These calculated values have been blurred a little, so none is exact.

For the 1L-WS<sub>2</sub>/Sc<sub>0.7</sub>Mg<sub>0.3</sub>O<sub>1.35</sub> interface (remark: a learned potential made the glass; this method failed its lab check), we find the approximate r2SCAN with hybrid band edges ΔE<sub>c</sub> (Sc<sub>0.7</sub>Mg<sub>0.3</sub>O<sub>1.35</sub> minus WS<sub>2</sub>) to be about 2.60 eV.
System: 1L-ZrSSe/1L-SiH (remark: unreliable, as it has next to no gap; this method failed a lab check: barrier for holes); functional: approximate r2SCAN+rVV10 with HSE06 band edges; valence band offset of SiH with respect to ZrSSe: about 0.5 eV.
Approximate PBE0 (2-/0) defect level above the top of the valence band for a nitrogen–copper defect pair (N<sub>O</sub>–Cu<sub>i</sub>) in alpha-quartz SiO<sub>2</sub> (P3<sub>2</sub>21, no. 154) (remark: the host may rearrange around N_O–Cu_i(-2)): about 7.24 eV.
Q: What is the approximate HSE06 with spin–orbit coupling valence band offset of Ge with respect to Si<sub>0.46875</sub>Ge<sub>0.40625</sub>Sn<sub>0.125</sub> for Ge/Si0.46875Ge0.40625Sn0.125 on Si0.25Ge0.75(001)? A: 0.22 eV.
Note that the approximate r2SCAN E<sub>rel</sub> (lowest found at r = 3.23 Å, q = 0, zero at the nearest pair) for an aluminum–arsenic defect pair (Al<sub>Ga</sub>–As<sub>N</sub>) in wurtzite GaN is -0.2 eV.
Approximate r2SCAN with hybrid band edges predicts the ΔE<sub>c</sub> (Si<sub>1</sub>O<sub>1.45</sub>N<sub>0.36</sub> minus MoS<sub>2</sub>) for the 1L-MoS<sub>2</sub>/SiO<sub>1.45</sub>N<sub>0.36</sub> interface (remark: a learned potential made the glass; this method failed its lab check) to be 2.36 eV.
